O-terminated diamond (001)–CoAl interface by ML-r2SCAN meta-GGA → interface energy E_int -2.99 J/m²
AlN (10-10)–Sc3Si5 interface by ML-r2SCAN meta-GGA → interface energy E_int 1.39 J/m²
4H-SiC (0001)–V3Ge interface by ML-r2SCAN meta-GGA → interface energy E_int 1.91 J/m²
diamond (110)–PtGa2 interface by ML-r2SCAN meta-GGA → interface energy E_int 4.30 J/m²
4H-SiC (000-1)–HfRh3 interface by ML-r2SCAN meta-GGA → interface energy E_int 0.86 J/m²
Ru2Si on GaN(10-10) by ML-r2SCAN meta-GGA → interface energy E_int 1.88 J/m²
BAs (110)–Na interface by ML-r2SCAN meta-GGA → interface energy E_int -0.22 J/m²
AlAs (110)–CrB interface by ML-r2SCAN meta-GGA → interface energy E_int 2.29 J/m²